Values estimated by a neural network for real and hypothetical materials (not calculations):

When Mg vacancy (V_Mg) diffusion in MgGe₄O₉ (P321, #150) (ion charge: 2, path: the easiest) is calculated with ML-HSE06 on a learned potential's paths, the migration barrier is 1.72 eV.
When the (011̄8) facet of MgRhPt (R3m, #160) is calculated with ML-RPBE, the DFT (RPBE) adsorption energy for N* is -0.23 eV.
We ran ML-r2SCAN+rVV10 on CsAmTe2 (R-3m) and found that its G-modulus is 13.9 GPa.
When GaNi4Sn2Sb3Pt15 (P4/mmm) is calculated with ML-DFT-r2SCAN, the estimated band gap is 0.00 eV.
We ran an ML model of a dielectric-dependent hybrid + SOC on SrHfO₃/Na₀.₅K₀.₅SbO₃, coherently strained to (001)-oriented KNbO₃ (remark: this method failed a lab check) and found that its CBO (K₀.₅Na₀.₅SbO₃ relative to SrHfO₃) is -4.04 eV.
When Mn2CrSiTe2O12 (P-31c) is calculated with ML-DFT-HSE06, the clamped-ion dielectric permittivity ε(∞) is 4.39.
We ran ML-DFT-r2SCAN on SrSb₂ (P3̄m1, #164) and found that its resistivity ρ at 300 K is 88 μΩ·cm.
We ran ML-r2SCAN+rVV10 with HSE06 band edges on Mo on As's site in Ca2MgAs2 (Cmc21) (remark: further charges may be stable) and found that its donor level (0/+) above E_v is 0.41 eV.
We ran ML-DFT-r2SCAN on PdGe (C2/m, #12) and found that its bare plasma frequency ω_pl is 5.24 eV.
When Mn₂Cl (P3̄m1, #164) is calculated with ML-DFT-r2SCAN, the resistivity ρ at 300 K is 68 μΩ·cm.
We ran ML-r2SCAN+rVV10 on Mg₄ZnSe₅ (R3m, #160) (for T = 300 K) and found that its phonon thermal conductivity of the isotopically pure crystal is 14.6 W m⁻¹ K⁻¹.
We ran ML-DFT-r2SCAN on MgAlBO₄ (Pc, #7) and found that its direction-averaged phonon thermal conductivity of the isotopically pure crystal at 300 K from the Boltzmann transport equation with r2SCAN is 14.1 W m⁻¹ K⁻¹.
When a stack with a mixed oxide of germanium (75%) and lithium (25%) between amorphous SiO₂ and amorphous HfO₂ is calculated with ML-DFT-r2SCAN (remark: a learned potential made the glass; this method failed a lab check; the HfO2 is largely crystalline), the V_th shift is -0.387 V.
We ran ML-DFT-r2SCAN on In₃₃.₅Si₃.₁Zr₂.₃O₆₁.₁ glass (remark: a learned potential made the glass) and found that its ε(0) is 15.8.
When Ga(H2AsO2)3 (R-3) is calculated with ML-r2SCAN+rVV10 and HSE06, the ε_s is 5.21.
When the (001) facet of TlHgTe (C2/m, #12) is calculated with ML-DFT-r2SCAN, the surface energy is 0.13 J/m2.
We ran ML-DFT-r2SCAN on a stack with a mixed oxide of tellurium (75%) and gadolinium (25%) between amorphous SiO₂ and amorphous HfO₂ (remark: a learned potential made the glass; this method failed a lab check; the HfO2 is largely crystalline) and found that its V_th shift is -0.711 V.
We ran ML-r2SCAN+D3 on GaTeSe glass (atomic ratio Ga:Te:Se = 15:7:78) (remark: a learned potential made the glass) and found that its estimated band gap excluding tail states is 1.23 eV.
When the (170) facet of ZrSi₃O₁₂ (Cmcm, #63) (from the bulk band edges) is calculated with ML-r2SCAN+rVV10, the VBM depth below vacuum is 7.87 eV.
We ran ML-HSE06 + SOC on In₀.₁₂₅Al₀.₆₂₅Ga₀.₂₅N/Ga₀.₆₈₇₅Al₀.₃₁₂₅N, coherently strained to (0001)-oriented In₀.₁Ga₀.₉N (remark: this method failed a lab check) and found that its VBO (In₀.₁₂₅Al₀.₆₂₅Ga₀.₂₅N relative to Al₀.₃₁₂₅Ga₀.₆₈₇₅N) is -0.12 eV.
We ran ML-r2SCAN+D4 on the (102) facet of AgAuS₂ (P2₁/c, #14) and found that its VBM depth below vacuum is 5.59 eV.
We ran ML-DFT-PBEsol on YbNpCr₃Rh₃ (P4₂/mmc, #131) and found that its resistivity ρ at 300 K is 81 μΩ·cm.
When the (001) surface of K2SeS4 (P41212) (from the bulk band edges) is calculated with ML-DFT-HSE06, the VBM depth below vacuum is 5.14 eV.
When GaOsO₄ (P2₁/c, #14) is calculated with ML-DFT-r2SCAN, the K_0 is 235 GPa.